{"compound": "ZrS₃ monolayer/NiTe₂ interface", "method": "ML-r2SCAN+rVV10 with HSE06 band edges", "remark": "this method failed a lab check", "electron barrier [eV]": 0.19}
{"compound": "MoSSe monolayer (Se side down)/PtTe interface", "method": "ML-r2SCAN+rVV10 with HSE06 band edges", "remark": "this method failed a lab check", "electron barrier [eV]": 1.17}
{"compound": "TiS₃ monolayer/Al (111) interface", "method": "ML-r2SCAN+rVV10 with HSE06 band edges", "remark": "this method failed a lab check", "electron barrier [eV]": 0.16}
{"compound": "monolayer MoSSe (S side down) on IrTe2", "method": "ML-r2SCAN+rVV10 with HSE06 band edges", "remark": "this method failed a lab check", "electron barrier [eV]": 0.57}